Estimates only: a machine-learned model predicted what each named method would give, and no value below is a calculation or measurement. Some random noise has been added.

Within the estimated r2SCAN approximation, the dopant segregation energy (best interface site relative to the semiconductor interior, negative if the interface is preferred) for substitutional Mg at the interface of Si(110) with an overlayer of ZrC (remark: an idealized interface) takes the value -3.23 eV.
The estimated HSE06 value of the pair dissociation energy (energy needed to split the neutral pair into isolated neutral defects) for a defect pair in SiGe, ordered as zinc blende (the real alloy is random) with B substituting for Si next to Ba occupying one Ge site is 0.78 eV.
We consider substitutional Be on the Ge site at the boundary between Ge(111) and a film of Ir2Si (Co2Si type) (remark: an idealized interface), for which the estimated r2SCAN best-site segregation energy (interface minus semiconductor interior) is -0.9 eV.
Going by estimated r2SCAN, the relaxed interfacial work of separation for YF3(010) (β-YF3 structure) covered first with 7.2 S atoms per square nanometre and then with In(101) (remark: not checked against measurements) should be 0.11 J/m².
